Estimates from a network trained on simulations for materials that may not exist (not simulated directly):

Q: What does ML-r2SCAN meta-GGA give for HfRuGe2 [Pbam]?
A: The L* (CIELAB colour) is 75.1.

Q: What does ML-r2SCAN meta-GGA give for tetragonal Nb₂PtRu [P4/mmm, No. 123]?
A: The L* (CIELAB colour) is 83.3.

Task: estimate the ML-r2SCAN meta-GGA result for tetragonal LaMg₂Zn₄ [I4/mmm, No. 139].
Answer: L* (CIELAB colour) 87.2

Q: What does ML-r2SCAN+rVV10 give for orthorhombic CaCdP₂Yb [Cmc2₁, No. 36]?
A: The L* (CIELAB colour) is 62.9.

Task: estimate the ML-r2SCAN meta-GGA result for orthorhombic AsPd₃Ti [Cmcm, No. 63].
Answer: L* (CIELAB colour) 78.4

Task: estimate the ML-r2SCAN meta-GGA result for monoclinic Hf₃In₅Rh [Cm, No. 8].
Answer: L* (CIELAB colour) 77.2

Q: What does ML-r2SCAN meta-GGA give for Pt4Ir5In [I4/mmm]?
A: The L* (CIELAB colour) is 87.9.

Task: estimate the ML-r2SCAN meta-GGA result for Rh2Bi8Ge [Pmm2].
Answer: L* (CIELAB colour) 83.6

Task: estimate the ML-r2SCAN meta-GGA result for tetragonal GaPd₂YZn [P4/nmm, No. 129].
Answer: L* (CIELAB colour) 83.0

Task: estimate the ML-r2SCAN meta-GGA result for Zn2Sn [Pnma].
Answer: L* (CIELAB colour) 90.4

Q: What does ML-r2SCAN meta-GGA give for orthorhombic Ag₇As₅Ca [Imm2, No. 44]?
A: The L* (CIELAB colour) is 74.1.

Q: What does ML-r2SCAN meta-GGA give for cubic MnRuSn [F4̄3m, No. 216]?
A: The L* (CIELAB colour) is 75.8.

Task: estimate the ML-r2SCAN meta-GGA result for tetragonal As₂PrRu₂ [I4/mmm, No. 139].
Answer: L* (CIELAB colour) 73.2

Q: What does ML-r2SCAN meta-GGA give for tetragonal As₅Ge₃Na₂₀Si₂ [P4̄m2, No. 115]?
A: The L* (CIELAB colour) is 62.6.

Task: estimate the ML-r2SCAN meta-GGA result for Ru8Zn [Cmmm].
Answer: L* (CIELAB colour) 88.7

Task: estimate the ML-r2SCAN+rVV10 result for orthorhombic Sb₂Ti₂Y₅ [Cmce, No. 64].
Answer: L* (CIELAB colour) 72.7

Task: estimate the ML-r2SCAN meta-GGA result for trigonal CaRh₃Sn₂ [P3̄m1, No. 164].
Answer: L* (CIELAB colour) 75.5

Q: What does ML-r2SCAN meta-GGA give for cubic MoVZn₈ [Fm3̄m, No. 225]?
A: The L* (CIELAB colour) is 75.9.

Q: What does ML-r2SCAN meta-GGA give for orthorhombic Ir₂Pt₃W₃ [Pmmm, No. 47]?
A: The L* (CIELAB colour) is 82.6.

Task: estimate the ML-r2SCAN meta-GGA result for CoRuGaSi [F-43m].
Answer: L* (CIELAB colour) 74.8

Q: What does ML-r2SCAN meta-GGA give for tetragonal Al₂CoLaZn [P4/mmm, No. 123]?
A: The L* (CIELAB colour) is 75.6.

Task: estimate the ML-r2SCAN+rVV10 result for tetragonal Mn₅S₄Sb₄SnTe₆ [I4/m, No. 87].
Answer: L* (CIELAB colour) 74.9

Task: estimate the ML-r2SCAN meta-GGA result for orthorhombic Au₃Ga₂Sn [Pmma, No. 51].
Answer: L* (CIELAB colour) 88.2

Q: What does ML-r2SCAN meta-GGA give for Ca2Ag4Al3 [Cmce]?
A: The L* (CIELAB colour) is 86.8.